| Crystal | Symmetry | Theory | Remark | Highest-frequency Γ mode without LO–TO splitting [1/cm] |
|---|---|---|---|---|
| Ba₂SrFe₂O₆ | No. 139 | ML-r²SCAN+U | without LO-TO splitting | 599 |